Surrogate-model predictions

According to estimated HSE06, a pair made of Ga substituting for Zr and Re substituting for Zr in monoclinic zirconium oxide (P2₁/c) has a binding energy of the complex (Ga_Zr[−1] + Re_Zr[0] → (Ga_Zr-Re_Zr)[−1], positive if bound) of 0.15 eV.
According to surrogate HSE06, a pair made of Li substituting for Sn and Nb substituting for Sn in rutile stannic oxide has a binding energy of the complex (Li_Sn[0] + Nb_Sn[+1] → (Li_Sn-Nb_Sn)[+1], positive if bound) of 0.79 eV.